Estimated by a model fitted to DFT

According to estimated HSE06, a nearest-neighbor pair of an O vacancy and a C_Ge substitution in tetragonal GeO2 has a binding energy of the pair in charge state +2 of 1.57 eV.

According to ML-predicted HSE06, a single W vacancy directly beside the Sn_W substitutional defect in bulk 2H-WS2 has a binding energy (positive if they attract) (Sn_W(0) + v_W(0) → Sn_W–v_W(0)) of 0.96 eV.

At the ML-predicted HSE06 level, P on the Si site beside Be on the Si site in alpha-quartz SiO2 (P3221) shows an energy lowering upon pairing, Be_Si(0) + P_Si(+1) → Be_Si–P_Si(+1) of 0.58 eV.

According to ML-predicted HSE06, the Au_Si-Li_i pair in 4H-SiC (P63mc) has a binding energy of the -2 complex of 2.47 eV.